Machine-learning estimates

Ca3WO6 (space group P21/c) | ML-r2SCAN, quasi-harmonic to first order | αV/3 at 300 K (r2SCAN) 9.2 10⁻⁶/K
sodium titanium vanadium sulfide NaTiVS4 (space group Cm) | ML-r2SCAN+rVV10 | average linear thermal expansion coefficient at 300 K 18.5 10⁻⁶/K
lutetium magnesium sulfide Lu2MgS4 (space group Fd-3m) | ML-r2SCAN+rVV10, quasi-harmonic to first order | αV/3 at 300 K (r2SCAN) 6.6 10⁻⁶/K
bismuth nickel telluride Bi6NiTe2 (space group P-62m) | ML-r²SCAN | average linear thermal expansion coefficient at 300 K 17.2 10⁻⁶/K